According to ML-r2SCAN+rVV10, 1L Bi₂Te₃/Cd(0001) has a unrelaxed work of separation of 0.47 J/m².

According to ML-r2SCAN+rVV10, monolayer MoS2 on Rh(100) has a unrelaxed work of separation of 1.91 J/m².

According to ML-r2SCAN+rVV10, 1L ZrS₂/In(001) has a unrelaxed work of separation of 0.53 J/m².

At the ML-r2SCAN+rVV10 level, monolayer SnO on Cu(100) shows a unrelaxed work of separation of 1.24 J/m².

At the ML-r2SCAN+rVV10 level, 1L MoSi₂N₄/Pb(100) shows a unrelaxed work of separation of 0.28 J/m².

According to ML-r2SCAN+rVV10, 1L Bi₂Te₃/PdTe₂ has a unrelaxed work of separation of 0.30 J/m².

At the ML-r2SCAN+rVV10 level, 1L SnS₂/Td-MoTe₂ shows a unrelaxed work of separation of 0.24 J/m².

According to ML-r2SCAN+rVV10, 1L PtS₂/HfSiS has a unrelaxed work of separation of 0.28 J/m².